Machine-learning estimates for real and hypothetical materials (not calculations)

When Mg2Ir3Ti (space group R-3m) is calculated with ML-r2SCAN, the reflectance (450 nm) is 58.2 %.
When the Ti-Ir-Ru compound TiIr2Ru3 (space group P4/mmm, tetragonal) is calculated with ML-r2SCAN, the reflectance (450 nm) is 68.3 %.
When the Sr-Al-Mn compound Sr3Al9Mn2 (space group Immm, orthorhombic) is calculated with ML-r2SCAN, the reflectance (450 nm) is 56.8 %.
When Ti2GeN (space group Cmcm, orthorhombic) is calculated with ML-r2SCAN, the reflectance (450 nm) is 49.0 %.
When the Mg-Ag-Cu compound Mg5AgCu4 (space group P4/mmm, tetragonal) is calculated with ML-r2SCAN, the reflectance (450 nm) is 81.4 %.
We ran ML-r2SCAN on the Ti-Pd-Al compound TiPd2Al9 (space group P4/mmm, tetragonal) and found that its reflectance (450 nm) is 59.0 %.
We ran ML-r2SCAN on Mg15Al6In3CuNi7 (space group Cmcm, orthorhombic) and found that its reflectance (450 nm) is 63.6 %.
We ran ML-r2SCAN on the Ba-Ca-Sc-Pd compound Ba2CaSc3Pd2 (space group P-42m, tetragonal) and found that its reflectance (450 nm) is 43.2 %.
We ran ML-r2SCAN on the vanadium gallium nitride V6Ga2N (space group I4/mmm, tetragonal) and found that its reflectance (450 nm) is 53.1 %.
We ran ML-r2SCAN on LaMoRuSb2 (space group I-4m2) and found that its reflectance (450 nm) is 45.4 %.
We ran ML-r2SCAN on Mg10AsP3 (space group I-42m) and found that its reflectance (450 nm) is 46.9 %.
When the Li-Pd-In compound LiPd5In7 (space group Imm2, orthorhombic) is calculated with ML-r2SCAN, the reflectance (450 nm) is 55.9 %.
We ran ML-r2SCAN on the V-Zn-In-Pb compound V6Zn3In8Pb16 (space group Immm, orthorhombic) and found that its reflectance (450 nm) is 64.7 %.
When Sr6Al4Fe3Ni12Rh (space group Fmmm, orthorhombic) is calculated with ML-r2SCAN, the reflectance (450 nm) is 51.9 %.
When the Ba-Ca-Mg compound Ba2Ca2Mg (space group I4/mmm, tetragonal) is calculated with ML-r2SCAN, the reflectance (450 nm) is 46.3 %.
When La9Te2As3P4 (space group C2/m) is calculated with ML-r²SCAN+rVV10, the reflectance (450 nm) is 31.4 %.
We ran ML-r2SCAN on the La-Pd-Mg compound La8PdMg2 (space group C2/m, monoclinic) and found that its reflectance (450 nm) is 62.9 %.
We ran ML-r2SCAN on the manganese carbide Mn3C5 (space group P4/mmm, tetragonal) and found that its reflectance (450 nm) is 46.7 %.
When the barium platinum arsenide Ba2PtAs2 (space group C2/m, monoclinic) is calculated with ML-r²SCAN+rVV10, the reflectance (450 nm) is 34.0 %.
We ran ML-r2SCAN on the U-Pt-Sn compound UPtSn (space group P-62m, hexagonal) and found that its reflectance (450 nm) is 48.7 %.
When the La-Fe-Pt compound La3Fe7Pt2 (space group R-3m, rhombohedral) is calculated with ML-r2SCAN, the reflectance (450 nm) is 52.7 %.
When Sr2Ga3Cu6Ag11Pt8 (space group R-3m, rhombohedral) is calculated with ML-r2SCAN, the reflectance (450 nm) is 52.4 %.
We ran ML-r2SCAN on the Zn-Ga-Al compound Zn4Ga4Al3 (space group P-1, triclinic) and found that its reflectance (450 nm) is 85.2 %.
We ran ML-r2SCAN on the niobium indium antimonide Nb4InSb (space group Cmcm, orthorhombic) and found that its reflectance (450 nm) is 52.0 %.
We ran ML-r2SCAN on the La-Au-Ga compound LaAu4Ga2 (space group Cmmm, orthorhombic) and found that its reflectance (450 nm) is 54.8 %.
We ran ML-r2SCAN on YRh2GeAs (space group I4mm) and found that its reflectance (450 nm) is 43.7 %.
When the Y-Pt-Sn compound YPtSn (space group F-43m, cubic) is calculated with ML-r2SCAN, the reflectance (450 nm) is 41.4 %.
When the Y-Co-Au compound Y3Co2Au2 (space group C2/m, monoclinic) is calculated with ML-r2SCAN, the reflectance (450 nm) is 50.7 %.
We ran ML-r2SCAN on HfCu3Ga2 (space group Cmmm) and found that its reflectance (450 nm) is 49.6 %.
When the Ba-Zn-Ga compound BaZn2Ga2 (space group P4/nmm, tetragonal) is calculated with ML-r2SCAN, the reflectance (450 nm) is 52.4 %.
We ran ML-r2SCAN on the Ta-Ni-In compound TaNi6In (space group R-3m, rhombohedral) and found that its reflectance (450 nm) is 56.0 %.
When the vanadium molybdenum germanide V14MoGe (space group P4/mmm, tetragonal) is calculated with ML-r2SCAN, the reflectance (450 nm) is 52.9 %.